This document contains no calculations or measurements, only machine-learned estimates of what each named method would give. Some random noise has been added.

The surrogate r2SCAN+rVV10 data give the relaxed adhesion energy (work per area to split the interface, minimized over which surface keeps the impurity) for Rh(001) deposited over Cl at 1.9 atoms per nm² on SiO2(0001) (quartz structure) (remark: this method failed a lab check: a work of adhesion's change between two substrates) as 0.38 J/m².
Surrogate r2SCAN relaxed separation work (lower of the values for leaving the impurity on the film or on the substrate) for an interface holding 12.4 B atoms per square nanometre between Au(111) and rutile-type RuO2(100) (remark: not checked against measurements): 0.3 J/m².
As for the TiN(001)/α-cristobalite-type SiO2(001) junction incorporating Al at a dose of 1.3e15 cm^-2 (remark: this method failed a lab check: a work of adhesion's change between two substrates), the relaxed separation work with surrogate r2SCAN+rVV10 comes out at 2.2 J/m2.
As for interstitial Pd adjacent to a substitutional Na atom in Ge (Fd-3m) (remark: all defects neutral), the defect-pair binding energy with surrogate HSE06 comes out at about 2.8 eV.
Checked the surrogate r2SCAN relaxed film-substrate work of separation for Cu(111) on K2NiF4-type Sr2TiO4(001) with 1/3 ML of C where the two meet (remark: not checked against measurements) and got 1.0 J/m².
Method: surrogate HSE06; property: sequential binding energy (energy with which the preformed neutral cluster holds one further neutral interstitial); structure: the Na interstitial bound to the Sb3V cluster in silicon; value: 1.8 eV.
Turning to Li(110) on TaN-ended ε-Fe2N-type Ta2N(-12-11) with O at an areal density of 7.8 nm^-2 where the two meet (remark: this method has passed no lab check, and failed one on pairs that react), the surrogate r2SCAN+rVV10 relaxed separation energy per unit area amounts to 2.1 J/m2.
Surrogate HSE06 puts the neutral-pair binding energy for litharge-type SnO with Te at a site normally held by O sitting right next to the Al_i defect at -0.76 eV.
With exchange and correlation described by surrogate r2SCAN, the segregation energy per atom (most stable interface position minus a position inside the semiconductor) for an interface between Sr and Si(111) containing interstitial Cr (remark: an idealized interface) is -1.6 eV.
Method: surrogate HSE06; property: binding energy (drop in energy from two distant neutral defects to one neutral pair); structure: the 1NN complex of one Hf atom in an interstitial position with a single Mn atom replacing Ge in SiGe, ordered as zinc blende (the real alloy is random); value: 2.29 eV.
Property: pair binding energy (energy of the isolated neutral defects minus that of the neutral pair); system: a single Cr atom replacing Mo and an added Ru atom on top of the layer on neighbouring sites in monolayer MoSe2; surrogate HSE06 value: 1.4 eV.
